Al0.75Ga0.25As/Al0.3125Ga0.6875As on Al0.25Ga0.75As(110) was studied in ML-HSE06 with spin–orbit coupling (remark: this method failed a lab check), where its hole barrier from the first layer into the second equals -0.25 eV.
Within ML-r2SCAN, TaC/AlSb(110) is found to have an interface energy of 1.48 J/m².
Within ML-r2SCAN with HSE06 band edges, interstitial W in AlSi2WO8 (space group P-6m2) (in the growth that favours it most) (remark: further charges may be stable) is found to have a formation energy with Fermi level in mid gap of 4.19 eV.
non-crystalline TiO₂-Ta₂O₅-Nb₂O₅ (molar ratio 77.3:16:6.7) was studied in ML-r2SCAN+rVV10 (remark: a learned potential made the glass), where its density equals 5.20 g/cm³.
AcV₃O₉ (actinium vanadium oxide) (space group P2₁/m, monoclinic) was studied in ML-r2SCAN, where its electronic permittivity equals 4.17.
MgIn₂Cu₂Ge₂S₆O₃ (space group P1̄, triclinic) (at 300 K) was studied in ML-r2SCAN, where its isotopically pure lattice thermal conductivity equals 2.28 W/(m K).
P63/mmc Hf2S(0001) on P21/c La2SiO5(010) was studied in ML-r2SCAN+rVV10 with HSE06 band edges (remark: this method failed a lab check), where its electron barrier equals 1.60 eV.
Co in hcp Co at 500 K was studied in ML-r2SCAN, where its free energy of segregation to grain boundaries equals -0.10 eV.
Sr₂RhPd₃Sb₄ (strontium rhodium palladium antimonide) (space group P4̄m2, tetragonal) was studied in ML-r2SCAN, where its plasma frequency equals 4.14 eV.
the β-Al₀.₅In₀.₂₅Ga₁.₂₅O₃/β-Ga₁.₂₅Al₀.₇₅O₃ heterojunction on β-AlGaO₃(010) was studied in an ML model of a dielectric-dependent hybrid with spin–orbit coupling (remark: this method failed a lab check), where its electron barrier from the first layer into the second equals 0.64 eV.
Within ML-r2SCAN, Sc₃Hf in contact with a-HfO₂, with 2 interfacial O atoms per nm² (remark: a learned potential made the glass) is found to have a unrelaxed work of separation of 4.21 J/m².
Within ML-r2SCAN, Cu₂(AsO₄)I(100) surface (space group P2₁/m, monoclinic) is found to have a surface energy of 0.22 J/m².